# Learned estimates of DFT results (not simulated directly)

We ran ML-DFT-r2SCAN on Ga7Y2 (C2/m) and found that its bulk modulus is 74 GPa.